Surrogate-model predictions

Calculations on the zinc-fluorine pair (Zn(Ce)–F(O)) in ceria (cerium dioxide) with ML-HSE06 hybrid DFT (remark: shallow levels aren't counted) yield a transition level ε(2+/+) measured from the VBM of 0.5 eV.
Calculations on the zirconium-strontium pair (Zr(Al)–Sr(Al)) in α-aluminum oxide (#167) with estimated HSE06 hybrid DFT yield an association energy (Sr(Al)⁻ + Zr(Al)⁻ ⇌ (Sr(Al)–Zr(Al))²⁻, isolated defects minus complex) of -0.02 eV.
Calculations on the beryllium-lanthanum pair (Beᵢ–La(Hf)) in m-hafnia with ML-predicted HSE06 hybrid DFT yield an association energy (La(Hf)⁻ + Beᵢ²⁺ ⇌ (La(Hf)–Beᵢ)⁺, isolated defects minus complex) of 0.7 eV.
Calculations on interstitial Be next to interstitial Cu in α-quartz SiO2 (P3221) with ML-predicted HSE06 hybrid DFT (remark: shallow levels aren't counted) yield a transition level ε(+/-) measured from the VBM of 6.51 eV.
With ML-predicted HSE06 hybrid DFT, we obtain for Ge on Ti's site next to interstitial Be in anatase TiO2 (I41/amd) an association energy (Fermi level at the host's own trapped hole's level, isolated defects minus complex) of 0.15 eV.
With estimated HSE06 hybrid DFT, we obtain for the vacancy-magnesium pair (V(O)–Mg(Hf)) in HfSiO₄ (hafnium silicate) (#141) an association energy (Mg(Hf)⁰ + V(O)²⁺ ⇌ (Mg(Hf)–V(O))²⁺, isolated defects minus complex) of 1.11 eV.
Calculations on the manganese-tungsten pair (Mnᵢ–W(In)) in c-indium(III) oxide with surrogate HSE06 hybrid DFT yield an association energy (neutral defects, isolated defects minus complex) of 0.64 eV.
With ML-predicted HSE06 hybrid DFT, we obtain for the magnesium-bromine pair (Mg(Al)–Br(O)) in rhombohedral LAO an association energy (Br(O)⁺ + Mg(Al)⁻ ⇌ (Br(O)–Mg(Al))⁰, isolated defects minus complex) of 0.41 eV.
With ML-estimated HSE06 hybrid DFT, we obtain for the titanium-fluorine pair (Ti(Ge)–F(O)) in α-quartz germania (#152) an association energy (F(O)⁻ + Ti(Ge)⁰ ⇌ (F(O)–Ti(Ge))⁻, isolated defects minus complex) of 0.33 eV.
With estimated r2SCAN meta-GGA, we obtain for carbon-vacancy-assisted migration of carbon-site silicon in C (carbon) (#227) (diamond-cubic, q = -1) a migration barrier of 7.72 eV.
Calculations on carbon-vacancy-assisted migration of carbon-site strontium in SiC (silicon carbide) (#216) (3C, q = +2) with surrogate HSE06 hybrid DFT yield a migration barrier of 5.4 eV.
Calculations on the vacancy-gallium pair (V(Si)–Ga(Si)) in beta-silicon nitride (#176) with ML-predicted HSE06 hybrid DFT yield an association energy (Ga(Si)⁰ + V(Si)⁰ + h⁺ ⇌ (Ga(Si)–V(Si))⁺, isolated defects minus complex) of 1.05 eV.
With ML-predicted HSE06 hybrid DFT, we obtain for Pd on Si's site next to interstitial F in diamond cubic Si (Fd-3m) an association energy (Fermi energy at the valence band edge, isolated defects minus complex) of 0.4 eV.
Calculations on the nickel-magnesium pair (Ni(Al)–Mg(Al)) in wurtzite aluminum nitride with ML-estimated HSE06 hybrid DFT (remark: shallow levels aren't counted) yield a transition level ε(0/-) measured from the VBM of 0.95 eV.
With estimated r2SCAN meta-GGA, we obtain for diffusion of interstitial carbon in La₂O₃ (lanthana) (#164) (hexagonal, q = +2) a migration barrier of 1.34 eV.
With ML-estimated HSE06 hybrid DFT, we obtain for N on O's site next to a vacancy of Zr in monoclinic ZrO2 (P21/c) (remark: shallow levels aren't counted) a transition level ε(2-/3-) measured from the VBM of 2.9 eV.